Formula	Space group	System	Theory	Remark	Transition level above valence band (0/-1) [eV]
GeSnS4	I-4	S vacancy	ML-DD-RSH-CAM	further charges may be stable	2.94